{"formula": "HfIr3H", "sg": "R3m", "xc": "ML-DFT-r2SCAN", "cohesive energy [eV/atom]": 6.67}
{"formula": "LaTi4S8", "sg": "C2/m", "xc": "ML-DFT-r2SCAN", "cohesive energy [eV/atom]": 5.36}
{"formula": "Zr3WO9", "sg": "P-1", "xc": "ML-DFT-r2SCAN", "cohesive energy [eV/atom]": 7.23}
{"formula": "YZr24Al8Zn2", "sg": "R3m", "xc": "ML-DFT-r2SCAN", "cohesive energy [eV/atom]": 5.19}
{"formula": "Rb2CaSnO4", "sg": "I-4", "xc": "ML-r²SCAN+rVV10", "cohesive energy [eV/atom]": 4.48}
{"formula": "NiPdZn11", "sg": "C2/m", "xc": "ML-DFT-r2SCAN", "cohesive energy [eV/atom]": 2.05}
{"formula": "Ca3GeO", "sg": "I41/a", "xc": "ML-r²SCAN+rVV10", "cohesive energy [eV/atom]": 4.45}
{"formula": "Mg4NiGe", "sg": "C2/c", "xc": "ML-DFT-r2SCAN", "cohesive energy [eV/atom]": 2.68}